Co3B/InGaAs2 (110); ML-r2SCAN with HSE06 band edges (remark: this method failed a lab check); n-type Schottky barrier height -0.16 eV
W (110)/ML MoS2 junction; ML-r2SCAN+rVV10; work per unit area to rigidly separate the interface 1.91 J/m²
BiZr5 (No. 155); ML-DFT-r2SCAN; shear modulus of elasticity 34.6 GPa
amorphous Y2O3–Al2O3 (87 mol% Y2O3, 13 mol% Al2O3); ML-r2SCAN+rVV10 (remark: a learned potential made the glass); modulus of elasticity in tension 114 GPa
amorphous Cu49Zr15Co10B26 (at.%); ML-DFT-r2SCAN (remark: a learned potential made the glass; the modulus is about 15% above a fully relaxed glass's); modulus of elasticity in tension 132 GPa
WNi4/BeTe (001); ML-DFT-r2SCAN; γ_int 1.35 J/m²
ZnLiK3SeO6 (No. 5); ML-r2SCAN+U; hole eff. mass 6.7 m0
Ru2BiO5 (No. 10); ML-r2SCAN+U (remark: without LO-TO splitting); highest-frequency Γ mode without LO–TO splitting 675 cm-1